compound, symmetry, case, theory, result
La₁₂N₇F₂, C2/m, (001) slab, ML-RPBE, adsorption energy of atomic hydrogen at the GGA-RPBE level -0.88 eV
YPd₄Ga₆, P-6m2, (10-10) slab, ML-RPBE, adsorption energy of atomic nitrogen at the GGA-RPBE level -0.20 eV
Ta₃BeSi₃Ni₂, Amm2, (001) slab, an ML model of the study of adsorption in HSE06+D4 (starting from r²SCAN+rVV10's structures), HSE06-D4 Ead of O -1.53 eV
TaHf₄N₆, Cmcm, (111) slab, an ML model of the study of adsorption in HSE06 (starting from r²SCAN's structures), CO adsorption energy (HSE06) -1.76 eV
Ca4WO6, R-3c, (11-20) surface, ML-RPBE, adsorption energy of atomic hydrogen at the GGA-RPBE level -0.33 eV
PbHfO3, Pbam, (100) surface, an ML model of the study of adsorption in HSE06 (starting from r²SCAN's structures), OH adsorption energy (HSE06) 1.07 eV
hafnium monophosphide, Fm-3m, (110) slab, ML-RPBE, adsorption energy of atomic hydrogen at the GGA-RPBE level -0.51 eV
Dy3Pt3Cu, Cmcm, (001) surface, an ML model of the study of adsorption in HSE06 (starting from r²SCAN's structures), H adsorption energy (HSE06) -0.62 eV
TiV₂MoO₆, R3, (10-14) slab, ML-DFT (r2SCAN), ΔE_ads(CO) at the r²SCAN level -1.34 eV
Ta₃W₆C₂S₄, Cmmm, (001) slab, ML-RPBE, adsorption energy of atomic carbon at the GGA-RPBE level 4.09 eV
FeIn, P4/mmm, (101) slab, an ML model of the study of adsorption in HSE06 (starting from r²SCAN's structures), CO adsorption energy (HSE06) -1.41 eV
Mo2Mn3, I4/mmm, (110) surface, ML-RPBE, adsorption energy of atomic hydrogen at the GGA-RPBE level -0.65 eV
ScCo₂B₄, Immm, (001) slab, ML-RPBE, RPBE adsorption energy of CO -1.83 eV
ZnAl₈, I4/mmm, (301) slab, ML-DFT (r2SCAN), Cl adsorption energy (r2SCAN) -1.44 eV
Sn3Te, I-4, (102) surface, "ML-BEEF-vdW, on RPBE's structures", H adsorption energy (BEEF-vdW) 0.23 eV
Mg₂Pt₃Si, R-3m, (10-11) slab, ML-DFT (r2SCAN), ΔE_ads(CO) at the r²SCAN level -1.52 eV
vanadium monophosphide, Fm-3m, (100) slab, an ML model of the study of adsorption in HSE06+D4 (starting from r²SCAN+rVV10's structures), ΔE_ads(CO) at the HSE06-D4 level -0.76 eV
Ti₂TaPd₈, C2/m, (131) slab, ML-RPBE, adsorption energy of atomic hydrogen at the GGA-RPBE level -0.43 eV
Li4MoFe8, Amm2, (011) surface, ML-DFT (r2SCAN), ΔE_ads(CO) at the r²SCAN level -2.32 eV
CaPdSb, Pnma, (110) slab, ML-RPBE, adsorption energy of atomic hydrogen at the GGA-RPBE level -0.04 eV
Ca₅Sc₁₂Al₆Co₃Cu₇Sn₃, Cm, (11-2) slab, ML-RPBE, adsorption energy of atomic hydrogen at the GGA-RPBE level -0.87 eV
NdPd₂Mg₂, I4/mmm, (103) slab, ML-DFT (r2SCAN), H adsorption energy (r2SCAN) -0.55 eV
TiNi₃, Fm-3m, (110) slab, an ML model of the study of adsorption in HSE06+D4 (starting from r²SCAN's structures), ΔE_ads(H₂O) at the HSE06-D4 level -1.04 eV
Pt₂AgIn, P4/mmm, (101) slab, an ML model of the study of adsorption in HSE06+D4 (starting from r²SCAN's structures), ΔE_ads(OH) at the HSE06-D4 level 0.39 eV
Zr5AgSb3, P63/mcm, (10-10) surface, "ML-BEEF-vdW, on RPBE's structures", H adsorption energy (BEEF-vdW) -0.99 eV
LaTaNi₂Si₂, P-6m2, (10-13) slab, ML-RPBE, RPBE adsorption energy of OH -1.81 eV
Lu₁₀S₁₉, P4₂/n, (001) slab, ML-RPBE, RPBE adsorption energy of NH₂ 0.33 eV
Ba₃MgMoIrO₁₀, P-3m1, (01-12) slab, ML-DFT (r2SCAN), ΔE_ads(OH) at the r²SCAN level 0.53 eV
LiPd, P-6m2, (21-30) surface, an ML model of the study of adsorption in HSE06 (starting from r²SCAN+rVV10's structures), O adsorption energy (HSE06) -0.22 eV
BaMg₂AuGa, I4mm, (100) slab, an ML model of the study of adsorption in HSE06 (starting from r²SCAN+rVV10's structures), CO adsorption energy (HSE06) -0.74 eV
Y₃Mn₁₃Sn₂Ge₃, P3, (11-20) slab, ML-DFT (r2SCAN), H adsorption energy (r2SCAN) -0.91 eV
Ni₂Au₃Ga₂, Ibam, (310) slab, ML-RPBE, adsorption energy of atomic carbon at the GGA-RPBE level 3.05 eV